Surrogate-model predictions

Formula; Space group; Case; Method; Remark; Result
zinc-blende AlAs; F-43m; one Si atom in place of a host Al atom and the Co_i defect on neighbouring sites; estimated HSE06; shallow levels aren't counted; (+1/0) level measured from the valence band maximum 1.87 eV
molybdenite (MoS2); P63/mmc; vacancy of S next to interstitial Na; ML-HSE06; shallow levels aren't counted; +1/0 ionization level above the VBM 0.34 eV
h-BN; -; interstitial vanadium atom adjacent to a B-on-N antisite; surrogate HSE06 hybrid DFT; shallow levels aren't counted; (1+/0) donor level above the valence band 3.23 eV
B4 ZnO; -; nearest-neighbor pair of substitutional germanium on the zinc sublattice and silver replacing a zinc atom; surrogate HSE06; shallow levels aren't counted; thermodynamic charge transition level (+2/+1) from the valence band 0.35 eV
monoclinic ZrO2; -; La_Zr-Lu_Zr complex; ML-HSE06; shallow levels aren't counted; transition level above valence band (0/-2) 1.18 eV
β-Ga2O3; -; C_O-Mn_Ga pair; surrogate HSE06; shallow levels aren't counted; transition level above valence band (+6/+5) 0.32 eV
wurtzite AlN; -; As_N substitutional defect as a nearest neighbour of one Be atom in place of a host Al atom; ML-estimated HSE06; shallow levels aren't counted; ε(+2/+1) above the valence band maximum 0.98 eV
monoclinic HfO2; -; one Nb atom in place of a host Hf atom adjacent to a single W atom replacing Hf; ML-HSE06; shallow levels aren't counted; ε(0/-1) − E_V 4.49 eV
alpha-quartz SiO2; P3221; Ge_Si substitutional defect and one Li atom in an interstitial position on neighbouring sites; ML-predicted HSE06; shallow levels aren't counted; transition level above valence band (+1/-1) 5.45 eV
alpha-Al2O3; R-3c; rhenium atom occupying an aluminum site next to an oxygen vacancy; ML-estimated HSE06; shallow levels aren't counted; position of the +4/+3 level above the VBM 1.97 eV
zinc-blende GaAs; -; nitrogen substituting for arsenic paired with a Cu_i interstitial; ML-HSE06; shallow levels aren't counted; thermodynamic +1/-1 level above the valence band 1.14 eV
rutile SnO2; -; complex of a single Se atom replacing O and O at an interstitial site at nearest-neighbour separation; estimated HSE06; shallow levels aren't counted; energy of the +3/+2 transition above the valence band top 0.67 eV
diamond cubic Si; -; As_Si-Fe_i pair; ML-predicted HSE06; shallow levels aren't counted; transition level above valence band (+1/0) 1.05 eV
zinc-blende InP; -; gallium on the phosphorus site paired with a hydrogen atom at an interstitial site; estimated HSE06; shallow levels aren't counted; transition level above valence band (0/-1) 0.76 eV
4H-SiC; P63mc; nearest-neighbour configuration of I substituting for C and a single Ru atom replacing C; ML-estimated HSE06; shallow levels aren't counted; location of ε(+1/0) above the valence band edge 2.44 eV
fluorite CaF2; -; Re substituting for Ca beside a C atom occupying a F site; ML-estimated HSE06; shallow levels aren't counted; energy of the +1/0 transition above the valence band top 5 eV
ceria (CeO2); -; complex of chlorine substituting for oxygen and a copper atom at an interstitial site; ML-predicted HSE06; shallow levels aren't counted; thermodynamic charge transition level (+2/0) from the valence band 3.19 eV
bixbyite In2O3; -; Fe-on-In substitution next to S occupying one O site; ML-estimated HSE06; shallow levels aren't counted; ε(0/-1) − E_V 2.31 eV
bulk 2H-WSe2; -; Br on Se's site next to Mg on W's site; ML-estimated HSE06; shallow levels aren't counted; location of ε(-1/-2) above the valence band edge 0.76 eV
hexagonal GaN; -; one Ca atom in place of a host Ga atom adjacent to substitutional C on the N site; ML-HSE06; shallow levels aren't counted; +2/0 thermodynamic level (from VBM) 0.8 eV
SiGe, ordered as zinc blende (the real alloy is random); -; S at a site normally held by Si adjacent to a single B atom replacing Si; estimated HSE06; shallow levels aren't counted; ε(+1/0) referenced to the valence band edge 0.68 eV
C; Fd-3m; 1NN complex of substitutional Si on the C site with substitutional Sc on the C site; surrogate HSE06; shallow levels aren't counted; +1/0 level relative to the VBM 2.56 eV
rock-salt MgO; -; C_i interstitial beside arsenic in place of one oxygen atom; estimated HSE06; shallow levels aren't counted; transition level for +4/+3 relative to the VBM 0.59 eV
alpha-quartz GeO2; P3121; Ta on Ge's site next to a vacancy of Ge; ML-estimated HSE06; shallow levels aren't counted; (0/-1) level measured from the valence band maximum 3.48 eV